Machine-learning estimates, not calculations

Compound & Functional & Remark & Work of separation [J/m²] \\
\hline
I4/mcm Mo2B(101) on I4/mmm Bi2O2Te(112) & ML-predicted r2SCAN+rVV10 & this method failed a lab check: work of separation & 2.5 \\
ScPt$_3$(111) [Pm$\bar{3}$m] deposited on dititanium oxide (0001) [P$\bar{3}$m1] & ML-predicted r2SCAN+rVV10 & - & 5.5 \\
palladium(111) [Fm$\bar{3}$m] deposited on KErS$_2$(0001) [R$\bar{3}$m] & ML-predicted r2SCAN+rVV10 & this method failed a lab check: work of separation & 0.5 \\
germanium telluride (100) [Fm$\bar{3}$m] deposited on Cu$_2$ZnGeTe$_4$(001) [I$\bar{4}$] & ML-predicted r2SCAN+rVV10 & - & 0.8 \\
copper diselenide (010) [Pnnm] deposited on titanium digermanide (111) [Fddd] & ML-predicted r2SCAN+rVV10 & - & 1.2 \\
R-3m PtCoO2(01-12) on Pm-3m NbO(110) & ML-predicted r2SCAN+rVV10 & - & 2.5 \\
yttrium orthoaluminate (100) [Pnma] deposited on bismuth vanadate (010) [C2/c] & ML-predicted r2SCAN+rVV10 & - & 1.6 \\
carbon(111) [Fd$\bar{3}$m] deposited on sodium nitrate (0001) [R$\bar{3}$c] & ML-predicted r2SCAN+rVV10 & - & 1.7 \\